Values estimated by a neural network for real and hypothetical materials.

ML-DFT-HSE06 predicts that CsTa(PO4)2 (P-3m1, trigonal) has an estimated band gap of 4.76 eV. ML-DFT-r2SCAN predicts that K2Y2 (P-62m, hexagonal) has a bulk modulus of 13.1 GPa. ML-DFT-r2SCAN predicts that the neutral point defect Vac_Nb in Sr3CoNbO7 (P1, triclinic) (Nb-rich chemical potentials) has a formation energy of 12.47 eV. ML-RPBE gives CoNi2(0001) (P3, trigonal) an adsorption energy of N by RPBE of 0.26 eV. ML-DFT-r2SCAN gives Pt35SnS36 (Pmm2, orthorhombic) a mean lattice thermal conductivity with one isotope of each element at 300 K by the Boltzmann equation in r2SCAN of 24.8 W/(m K). ML-r2SCAN with HSE06's shift gives amorphous Ta67Ti18Hf15 oxide (remark: a learned potential made the glass; this method failed a lab check) an estimated Tauc gap of 4.45 eV. ML-DFT-r2SCAN predicts that Li2SrZn (R3m, rhombohedral) has a formation energy of -0.09 eV/atom. ML-HSE06 + spin-orbit coupling gives a Cd0.625Zn0.375Se/AlAs heterostructure, coherently strained to (001)-oriented AlAs0.5625P0.4375 (remark: this method failed a lab check) a hole barrier from the first layer into the second of -0.26 eV. ML-r2SCAN+rVV10 predicts that Sr2CaCl6 (Pma2, orthorhombic) (at a temperature of 300 K) has an isotopically pure lattice thermal conductivity of 1.00 W/(m K). ML-r2SCAN+rVV10 gives a film of cubic RbCl(100) on cubic BP(111)A, fit 2 (remark: this method failed a lab check) a work of separation of 0.28 J/m². ML-DFT-r2SCAN predicts that Pd and La on each other's sites in LaPd12 (I4/mmm) (charge: 0) has an energy to exchange two nearby atoms of 2.43 eV. ML-DFT-HSE06 predicts that the point defect As_S in Mg3Se2S (Cc, monoclinic) (remark: further charges may be stable) has a transition level above valence band (+1/0) of 0.86 eV. ML-DFT-r2SCAN predicts that Y4NiMo3 (C2/m, monoclinic) has an estimated band gap of 0.00 eV. ML-r2SCAN+rVV10 gives Ag0.16Ge0.17Sb0.11Te0.56 glass (remark: a learned potential made the glass) a formation energy of 0.03 eV/atom. ML-DFT-r2SCAN gives RbCuH2 (Fddd) a mean lattice thermal conductivity with one isotope of each element at 300 K by the Boltzmann equation in r2SCAN of 1.68 W/(m K). ML-DFT-r2SCAN gives Ta6W2Mo (C2/m, monoclinic) a formation energy of -0.08 eV/atom. ML-r2SCAN+U gives La2LuAg3O6 (P42/mnm) (at 300 K) an isotopically pure lattice thermal conductivity of 3.9 W/(m K). ML-DFT-r2SCAN gives Ta3Ru3C5(0001) (R-3m, rhombohedral) a surface energy of 1.73 J/m2. ML-DFT-r2SCAN gives ZnPdAs (Fdd2, orthorhombic) a phonon-limited resistivity at 300 K of 77 μΩ cm. ML-r2SCAN and r2SCAN+rVV10 gives AgCd2GaSe4 (I-42m, tetragonal) an electronic permittivity of 7.11. ML-r2SCAN+rVV10 predicts that Fm-3m Pt(110) on Fm-3m MgO(100), fit 2 (remark: this method failed a lab check) has a work of separation of 1.21 J/m². ML-HSE06 + spin-orbit coupling gives a Zn0.9375Cd0.0625Se0.625Te0.375/Al0.3125Ga0.6875As0.0625P0.9375 heterostructure, coherently strained to (110)-oriented Al0.125Ga0.875As (remark: this method failed a lab check) an electron barrier from the first layer into the second of -0.04 eV. ML-HSE06 + spin-orbit coupling gives an InAs/In0.25Ga0.75As0.5Sb0.5 heterostructure, coherently strained to (001)-oriented InP (remark: this method failed a lab check) an electron barrier from the first layer into the second of 0.54 eV. ML-DFT-r2SCAN gives In2OsPtRhN (P4mm, tetragonal) a formation energy of -0.13 eV/atom.